Machine-learning estimates, not calculations

silicon, vacancy on the Si sublattice and the Na interstitial side by side / ML-estimated HSE06 / equilibrium binding energy at the conduction band's bottom: 1.46 eV
zinc-blende AlAs, vacancy on the Al sublattice as a nearest neighbour of a single Co interstitial / ML-estimated HSE06 (remark: shallow levels aren't counted) / ε(-1/-2) measured down from the conduction band edge: 1.13 eV
LiTaO3 (R3c), Br interstitial in charge state +1, rhombohedral / ML-HSE06 / diffusion barrier: 1.14 eV
zinc-blende GaAs (F-43m), Si replacing a Ga atom beside Mo on the Ga site / surrogate HSE06 / binding energy of the complex formed via Mo_Ga(+1) + Si_Ga(+1) → Mo_Ga–Si_Ga(+2): -0.22 eV
4H-SiC, complex of a Cr atom at an interstitial site and a F interstitial / surrogate HSE06 (remark: shallow levels aren't counted) / position of the 0/-1 level above the VBM: 2.87 eV
wurtzite ZnO (P63mc), nearest-neighbour configuration of Cd substituting for Zn and an empty Zn lattice site / ML-estimated HSE06 / binding energy when E_F lies at mid-gap: 0.25 eV
bixbyite In2O3, nearest-neighbour pair of Ga on the In sublattice and Ca at a site normally held by In / ML-HSE06 (remark: shallow levels aren't counted) / +1/0 level relative to the VBM: 0.42 eV
hexagonal La2O3 (P-3m1), Br on O's site next to interstitial F / ML-HSE06 (remark: shallow levels aren't counted) / transition level above valence band (+2/0): 1.06 eV
wurtzite AlN, complex of substitutional Ga on the N sublattice and O replacing a N atom / estimated HSE06 / binding energy of the neutral pair: 2.57 eV
α-quartz SiO2, nearest-neighbor pair of a Si vacancy and a P atom occupying an O site / estimated HSE06 / energy gain upon P_O(-1) + v_Si(-2) → P_O–v_Si(-3): 4.14 eV
YF3 (Pnma), Ge in interstitial configuration, q = +4, orthorhombic / estimated r2SCAN / energy barrier for diffusion (excluding formation): 2.02 eV
monoclinic HfO2, Si substituting for Hf and a single Sc atom replacing Hf side by side / estimated HSE06 / binding energy for Sc_Hf(-1) + Si_Hf(+1) → Sc_Hf–Si_Hf(0): 0.54 eV
TiO2, As in interstitial configuration with charge +1, anatase / estimated HSE06 / activation energy for migration: 1.18 eV
Hf0.5Zr0.5O2 in hafnia's polar orthorhombic form, with Hf and Zr in alternate (001) planes, extra K atom between lattice sites paired with N on the O sublattice at nearest-neighbour distance / ML-predicted HSE06 / pair binding energy (N_O(+3) + K_i(+1) → N_O–K_i(+4)): -0.26 eV
wurtzite GaN, 1NN complex of the Ga_i defect with one Ge atom in place of a host Ga atom / ML-estimated HSE06 (remark: shallow levels aren't counted) / ε(+2/0) − E_V: 2.9 eV
2H-MoS2, As on the S site paired with a F_i interstitial / surrogate HSE06 (remark: shallow levels aren't counted) / (0/-1) level measured from the valence band maximum: 0.21 eV
cubic ZnS, 1NN complex of interstitial O with Ag occupying one Zn site / ML-estimated HSE06 (remark: shallow levels aren't counted) / energy of the 0/-1 transition above the valence band top: 0.87 eV
orthorhombic Si2N2O, complex of an empty N lattice site and substitutional Fe on the Si site at nearest-neighbour separation / ML-estimated HSE06 / equilibrium binding energy at mid-gap: 2.39 eV
rhombohedral LaAlO3, N on O's site next to Sn on La's site / surrogate HSE06 / energy gain upon N_O(-1) + Sn_La(+1) → N_O–Sn_La(0): 0.71 eV
m-ZrO2, nearest-neighbor pair of a Cl atom at an interstitial site and Mn in place of one Zr atom / estimated HSE06 (remark: shallow levels aren't counted) / +3/+2 level, VBM-referenced: 0.21 eV
InGaZnO4 (P2/m), N_i defect paired with a single Nb atom replacing Ga at nearest-neighbour distance, an ordered alloy / surrogate HSE06 / binding energy (Fermi level at the valence band's top): -1.62 eV
CuAu-type InGaAs2, nearest-neighbour configuration of one K atom in place of a host In atom and Si on the Ga sublattice, an ordered alloy / estimated HSE06 / binding energy (positive if they attract) (K_In(-2) + Si_Ga(+1) → K_In–Si_Ga(-1)): 0.66 eV
wurtzite BeO (P63mc), Ga_Be substitutional defect and Ta substituting for Be side by side / ML-estimated HSE06 / binding energy of the pair in charge state -3: 0.65 eV
beta-Ga2O3, Cd on Ga's site next to interstitial Ga / estimated HSE06 / complex binding energy for total charge +2: 1.81 eV